# Surrogate-model predictions

With ML-DFT-r2SCAN, we obtain for CaSc3Pd8 (R3m) an imaginary part of the dielectric function at 633 nm of 23.1.

With ML-DFT-r2SCAN, we obtain for Ag$_{2}$Ge$_{8}$Sb (P4/mmm) an imaginary part of the dielectric function at 633 nm of 25.6.